Approximate values from a learned model for possibly hypothetical materials

With ML-DD-RSH-CAM, we obtain for C on O's site in Sr2MgTeO6 (C2/m) (remark: further charges may be stable) a transition level above valence band (0/-1) of 4.78 eV.

With ML-r²SCAN+rVV10, we obtain for cubic YSe(100) on perovskite Ti$_3$AlN(100) (remark: this method failed a lab check) a work of separation of 1.61 J/m².

Calculations on Cs$_2$CeU$_2$Se$_6$ (C2/m, monoclinic) with ML-r²SCAN+rVV10 yield a formation energy of -1.74 eV/atom.

Calculations on the Pt$_3$Sn(111)/Nb$_2$C(01$\bar{1}$1) (anti-CdI2 structure) interface with ML-r²SCAN+rVV10 (remark: this method failed a lab check) yield a work of separation of 3.76 J/m².

Calculations on a neutral Mn monovacancy (V$_{Mn}$) in MnTe$_2$S$_6$O$_{24}$ (P2/c, monoclinic) (Mn-rich) with ML-r2SCAN yield a formation energy of 10.03 eV.

With ML-r²SCAN+rVV10, we obtain for amorphous WO<sub>3</sub>-Bi<sub>2</sub>O<sub>3</sub>-Nb<sub>2</sub>O<sub>5</sub> (27.9 mol% Bi<sub>2</sub>O<sub>3</sub> and 1.9 mol% Nb<sub>2</sub>O<sub>5</sub>, balance WO<sub>3</sub>) (remark: a learned potential made the glass) a density of 6.94 g/cm³.

With ML-r²SCAN+rVV10, we obtain for amorphous P73Zn27 oxynitride with 51% N (remark: a learned potential made the glass) a Young's modulus of 113 GPa.

With ML-r2SCAN, we obtain for a neutral Ge vacancy in BaGe(PS4)2 (C2/m) (Ge-rich) a formation energy of 2.84 eV.

With ML-r²SCAN+rVV10 with HSE06 band edges, we obtain for hexagonal Hf(10$\bar{1}$0)/tetragonal K$_2$HgO$_2$(110) (remark: this method failed a lab check) an electron barrier of 0.54 eV.

With ML-r2SCAN, we obtain for NaC$_6$ (Immm, orthorhombic) a formation energy of 0.04 eV/atom.

With an ML model of a dielectric-dependent hybrid + SOC, we obtain for the junction between β-In$_{0.5}$Al$_{1.5}$O$_3$ and β-Al$_{1.25}$In$_{0.5}$Ga$_{0.25}$O$_3$ on a (010) β-Sc$_2$O$_3$ substrate (remark: this method failed a lab check) an electron barrier from the first layer into the second of -0.43 eV.

With ML-r2SCAN, we obtain for the Ag–Mg antisite pair in AgMg$_2$InS$_4$ (I$\bar{4}$2m, tetragonal) (charge: 0) an energy to exchange two nearby atoms of 0.44 eV.